Estimated by a model fitted to DFT

Task: estimate the ML-estimated r²SCAN+rVV10 result for Pm3̄m Cu₃Au(111) grown on P3̄m1 NiTe₂(0001).
Answer: work of separation 1.25 J/m²

Task: estimate the ML-estimated r²SCAN+rVV10 result for P-1 HfZrO4(001) [baddeleyite (001)] on Fd-3m La2Sn2O7(100).
Answer: work of separation 2 J/m²

Task: estimate the ML-estimated r²SCAN+rVV10 result for Pm3̄m ScRh₃(110) grown on P3̄m1 Ag₂BaS₂(0001) (remark: this method failed a lab check: work of separation).
Answer: work of separation 2.09 J/m²

Task: estimate the ML-estimated r²SCAN+rVV10 result for P-3m1 MgI2(0001) on R-3m Bi2Se3(0001).
Answer: work of separation 0.23 J/m²

Q: What does ML-estimated r²SCAN+rVV10 give for Pm-3m Ba3SnO(110) on P4/nmm BiOF(001) (remark: this method failed a lab check: work of separation)?
A: The work of separation is 0.62 J/m².

Task: estimate the ML-estimated r²SCAN+rVV10 result for Pmn2₁ WTe₂(001) grown on Fm3̄m Rb₂PtCl₆(110) (remark: this method failed a lab check: work of separation).
Answer: work of separation 0.2 J/m²

Q: What does ML-estimated r²SCAN+rVV10 give for I4/m Ti₅Se₄(110) grown on I4/m Ta₄N₅(100)?
A: The work of separation is 1.89 J/m².

Task: estimate the ML-estimated r²SCAN+rVV10 result for F4̄3m HoAuSn(110) grown on P4₂/mnm SnO₂(110).
Answer: work of separation 2.29 J/m²

Q: What does ML-estimated r²SCAN+rVV10 give for P213 CoSi(110) on Pm-3m Ni3Si(110)?
A: The work of separation is 4.26 J/m².

Task: estimate the ML-estimated r²SCAN+rVV10 result for Pnma IrGe(001) grown on P3̄1m Ta₂N(101̄0).
Answer: work of separation 3.77 J/m²

Task: estimate the ML-estimated r²SCAN+rVV10 result for P4₂/nmc Zn₃P₂(001) grown on Pm3̄m BaZrO₃(100).
Answer: work of separation 0.97 J/m²

Task: estimate the ML-estimated r²SCAN+rVV10 result for Fm-3m Ni(100) on P21/m ZrS3(001) (remark: this method failed a lab check: work of separation).
Answer: work of separation 2.12 J/m²

Q: What does ML-estimated r²SCAN+rVV10 give for Pm-3m TmIn3(110) on Pnnm CaBr2(110) (remark: this method failed a lab check: work of separation)?
A: The work of separation is 0.58 J/m².

Task: estimate the ML-estimated r²SCAN+rVV10 result for I41md NbAs(001) on P63mc KSnAs(10-10) (remark: this method failed a lab check: work of separation).
Answer: work of separation 2.03 J/m²

Q: What does ML-estimated r²SCAN+rVV10 give for Fd3̄m TiW(100) [bcc (100)] grown on P6̄m2 LiPd(0001)?
A: The work of separation is 3.93 J/m².

Q: What does ML-estimated r²SCAN+rVV10 give for Pm3̄m Ni₃Si(100) grown on Fm3̄m TbAs(100)?
A: The work of separation is 2.85 J/m².

Q: What does ML-estimated r²SCAN+rVV10 give for PtSi(011) (MnP type) covered by Sr(111) (remark: this method has passed no lab check, and failed one on pairs that react)?
A: The work of separation is 2.4 J/m².

Q: What does ML-estimated r²SCAN+rVV10 give for Cmce Ga(100) grown on R3̄m RbLaO₂(0001) (remark: this method failed a lab check: work of separation)?
A: The work of separation is 0.4 J/m².

Q: What does ML-estimated r²SCAN+rVV10 give for P63mc MoN(11-20) on R3m NiS(10-11)?
A: The work of separation is 3.01 J/m².

Task: estimate the ML-estimated r²SCAN+rVV10 result for I4/mcm Ni₂B(101) grown on Cmcm Nb₂B₃(010).
Answer: work of separation 4.92 J/m²

Task: estimate the ML-estimated r²SCAN+rVV10 result for I4₁md TaAs(001) grown on Pm3̄m ThTe(110).
Answer: work of separation 2.85 J/m²

Task: estimate the ML-estimated r²SCAN+rVV10 result for Pnma PtGe(001) grown on Pnma IrGe(011).
Answer: work of separation 3.11 J/m²

Q: What does ML-estimated r²SCAN+rVV10 give for P31c Ge3N4(10-10) on F-43m TiNiSn(110)?
A: The work of separation is 3.4 J/m².

Task: estimate the ML-estimated r²SCAN+rVV10 result for F-43m AlAs(110) on I-42d CdSnP2(110).
Answer: work of separation 1.79 J/m²